At the ML-r2SCAN+rVV10 level, RbGd2Ag3Te5 in Cmcm shows an estimated E_gap of 1.20 eV.

According to ML-r2SCAN, melt-quenched amorphous Ga0.22In0.08Te0.7 (remark: a learned potential made the glass) has a static relative permittivity of 22.5.

At the ML-DD-RSH-CAM level, Va_O in Sr2FeTaO6 in No. 225 (remark: further charges may be stable) shows a donor level (0/+) above Ev of 4.18 eV.

At the ML-r2SCAN level, SrY5Mn2Ga9Pd3 in F-43m shows a modulus of elasticity in shear of 47.0 GPa.

At the ML-r2SCAN with HSE06 band edges level, Na_Sr in Ba2SrWO6 in No. 148 (defect formation energy minimized over growth conditions) (remark: further charges may be stable) shows a ΔHf (EF = E_VBM + Eg/2) of -0.30 eV.

According to ML-HSE06 with spin–orbit coupling, Si0.75Ge0.25/Si on Si0.25Ge0.75(110) (remark: this method failed a lab check) has a valence-band edge of Si0.75Ge0.25 above that of Si of 0.13 eV.

According to ML-r2SCAN, the (011) Sr3BaY2MgSn5O18 surface in No. 11 has a γ_surf of 1.24 J m⁻².

At the ML-r2SCAN+rVV10 level, the (010) AgCu2GaSe4 surface in No. 31 shows a γ_surf of 0.42 J m⁻².

At the ML-r2SCAN+rVV10 level, melt-quenched amorphous Al0.49Zr0.39B0.12O1.695 (remark: a learned potential made the glass) shows a density of 4.13 g/cm^3.

At the ML-r2SCAN on a learned potential's paths level, interstitial chromium diffusion in KLiCrTe2O2 in No. 2 (ion charge: 1, path: the easiest) shows a migration energy of 0.89 eV.

According to ML-r2SCAN, Cu and Pt on each other's sites in Pt3Cu2In in Cmmm (charge: 0) has an antisite pair formation energy (nearby sites) of 0.19 eV.

According to ML-r2SCAN, YW2Si2 in No. 87 has a compression modulus of 178 GPa.

At the ML-r2SCAN with HSE06 band edges level, Va_O in GeBi6V4O20 in No. 2 (remark: further charges may be stable) shows a donor level (0/+) above Ev of 2.66 eV.

According to ML-r2SCAN, Ba3Sr3CrIr3Au4 in No. 38 has an estimated E_gap of 0.00 eV.

At the ML-r2SCAN level, the (001) Ba3Zr2O7 surface in No. 139 (from the bulk band edges) shows an ionization potential of 4.05 eV.

At the ML-r2SCAN with HSE06 band edges level, S_P in Zn7P10 in No. 43 (defect formation energy minimized over growth conditions) (remark: further charges may be stable) shows a ΔHf (EF = E_VBM + Eg/2) of 0.41 eV.

According to ML-r2SCAN, the (031) CoPt31S32 surface in No. 71 has a γ_surf of 1.15 J m⁻².

At the ML-r2SCAN+rVV10 level, P63/mmc Ru(0001) on Fm-3m NdTe(100) (remark: this method failed a lab check) shows an ideal work of separation of 2.36 J m⁻².

According to ML-r2SCAN, AgLu3O4Cl2 in P-1 has an average electron effective mass of 0.59 m_0.

According to ML-r2SCAN, the Al2O3/largely disordered LuPt interface, with 7 interfacial O atoms per nm² (remark: a learned potential made the glass; this method failed a lab check) has a WF_eff of 4.02 eV.

At the ML model of a learned potential level, amorphous Ga59La29Sc12 oxide shows a density of 4.90 g/cm^3.

According to ML-r2SCAN, Va_S× in Zr5Al3S in No. 193 (under sulfur-rich conditions) has a defect formation enthalpy ΔHf of 3.92 eV.

At the ML-r2SCAN+rVV10 level, melt-quenched amorphous Zr0.65Ba0.3Al0.05O1.675 (remark: a learned potential made the glass) shows a formation energy of -3.54 eV per atom.

According to ML-r2SCAN, the (105) Ti3Mo5Rh2 surface in No. 123 has a γ_surf of 2.57 J m⁻².

At the ML-r2SCAN level, YRh3Ti2 in No. 191 shows a compression modulus of 168 GPa.

At the ML-r2SCAN level, SmNiGa in P4/nmm shows an unscreened plasma frequency ωp from the r²SCAN functional of 3.94 eV.

At the ML-r2SCANh level, Al4Ga8O17 in No. 8 shows an εs of 11.6.

At the ML-r2SCAN+D4 level, the (2-1-12) surface of SiSeS3O3 in P312 shows an ionization potential of 6.32 eV.

According to ML-r2SCAN+rVV10, Mo3WO8F8 in No. 11 has an E_form of -2.46 eV per atom.

According to ML-r2SCAN+rVV10, F-43m ZnS(110) on I41/amd BaCu2O2(001) (remark: this method failed a lab check) has an ideal work of separation of 0.81 J m⁻².

At the ML-r2SCAN level, LaSc3Al8 in P3m1 shows an intraband plasma frequency of 3.40 eV.

According to ML-HSE06, N on O's site in BaWO4 in I41/a (remark: further charges may be stable) has a donor level (0/+) above Ev of 1.94 eV.